ML estimates for known or invented materials (not simulated directly):

Crystal; Space group; Theory; Bulk modulus B0 [GPa]
SrY₂PaC₄ (strontium yttrium protactinium carbide); Cmmm; ML-r2SCAN+rVV10; 95
Cu8Au2Ga; P-1; ML-r2SCAN meta-GGA; 154